Estimated by a model fitted to DFT

According to ML-HSE06, a single Cr interstitial with one Cl atom in place of a host O atom as its nearest neighbour in monoclinic ZrO2 (space group P21/c) (remark: shallow levels aren't counted) has a +6/+5 level, VBM-referenced of 0.08 eV.
At the ML-predicted HSE06 level, Be on Ce's site next to Cd on Ce's site in fluorite CeO2 (remark: shallow levels aren't counted) shows a +3/+2 charge-state transition energy above the VBM of 0.28 eV.
According to ML-HSE06, a vacancy of Si next to interstitial F in α-quartz SiO2 (remark: shallow levels aren't counted) has a (0/-1) level measured from the valence band maximum of 2.59 eV.
According to estimated HSE06, a complex of a single Ti atom replacing Hf and Mn on the Hf sublattice at nearest-neighbour separation in monoclinic HfO2 (remark: shallow levels aren't counted) has a transition level for +2/+1 relative to the VBM of 0.51 eV.
According to estimated HSE06, the Be_Ca-In_Ca complex in cubic CaF2 (remark: shallow levels aren't counted) has an energy of the -1/-2 transition above the valence band top of 9.13 eV.
At the surrogate HSE06 level, the nearest-neighbour configuration of the Te-on-O substitution and the Zn-on-Ga substitution in beta-Ga2O3 (space group C2/m) (remark: shallow levels aren't counted) shows a (+1/-1) level measured from the valence band maximum of 2.13 eV.
According to estimated HSE06, the Te-on-O substitution adjacent to substitutional P on the O site in HfSiO4 (space group I41/amd) (remark: shallow levels aren't counted) has a +7/+5 ionization level above the VBM of 0.55 eV.
At the ML-predicted HSE06 level, the nearest-neighbour configuration of an interstitial C atom and F at an interstitial site in rock-salt MgO (remark: shallow levels aren't counted) shows an energy of the +1/0 transition above the valence band top of 3.15 eV.
According to ML-predicted HSE06, a Cu interstitial beside a vacancy on the P site in zinc-blende GaP (remark: shallow levels aren't counted) has a transition level for -1/-2 relative to the VBM of 1.78 eV.
At the ML-estimated HSE06 level, Ga on the P sublattice with the Se_P substitutional defect as its nearest neighbour in zinc-blende InP (space group F-43m) (remark: shallow levels aren't counted) shows a thermodynamic charge transition level (0/-1) from the valence band of 0.88 eV.
According to ML-HSE06, the Li_i defect as a nearest neighbour of Sn substituting for C in cubic diamond (C) (remark: shallow levels aren't counted) has a +1/0 thermodynamic level (from VBM) of 3.89 eV.
At the estimated HSE06 level, Ge on Ti's site next to In on Ti's site in rutile TiO2 (space group P42/mnm) (remark: shallow levels aren't counted) shows a transition level above valence band (0/-1) of 0.36 eV.
At the ML-predicted HSE06 level, a complex of a single Na atom replacing Al and the S_N substitutional defect at nearest-neighbour separation in wurtzite AlN (remark: shallow levels aren't counted) shows a +1/0 level relative to the VBM of 0.89 eV.
According to ML-predicted HSE06, a nearest-neighbor pair of an extra, interstitial N atom and Sc substituting for Si in 4H-SiC (space group P63mc) (remark: shallow levels aren't counted) has a +1/0 charge-state transition energy above the VBM of 0.62 eV.
According to ML-HSE06, the N_Si-Sb_Si pair in zinc-blende SiGe (an ordered alloy) (remark: shallow levels aren't counted) has a +2/+1 level, VBM-referenced of 0.07 eV.
According to ML-predicted HSE06, a C atom occupying a B site next to Zn replacing a B atom in bulk hexagonal BN (remark: shallow levels aren't counted) has a +1/0 level relative to the VBM of 0.61 eV.